Rough figures, taken from calculations and perturbed at random.

System: vacancy-assisted diffusion of substitutional Sn on Ir sites in Ir (Fm3̄m, fcc); functional: approximate DFT-r2SCAN; vacancy formation energy: about 1.6 eV.
At the approximate DFT-r2SCAN level, the vacancy formation energy for vacancy-assisted diffusion of substitutional Mg on Mo sites in Mo (Im3̄m, bcc) is 3.2 eV.
According to approximate DFT-r2SCAN, the vacancy formation energy for vacancy-assisted diffusion of substitutional Zn on Ag sites in Ag (Fm3̄m, fcc) equals about 0.81 eV.
The approximate DFT-r2SCAN data give the vacancy formation energy for vacancy-assisted diffusion of substitutional Re on Ag sites in Ag (Fm3̄m, fcc) (remark: The lowest form has the vacancy as far from the guest as the definition allows, so they may repel, and be kept together only by the definition) as about 1.00 eV.
Here the vacancy formation energy for vacancy-assisted diffusion of substitutional vanadium on Ag sites in Ag (Fm3̄m, fcc) is given by approximate DFT-r2SCAN as about 1.26 eV.
The approximate DFT-r2SCAN number for the vacancy formation energy of vacancy-assisted diffusion of substitutional In on W sites in W (Im3̄m, bcc) is about 4.0 eV.
System: vacancy-assisted diffusion of substitutional Cr on Ag sites in Ag (Fm3̄m, fcc); functional: approximate DFT-r2SCAN; vacancy formation energy: about 0.33 eV.
We report the approximate DFT-r2SCAN vacancy formation energy for vacancy-assisted diffusion of substitutional Mg on Rh sites in Rh (Fm3̄m, fcc) as about 1.77 eV.
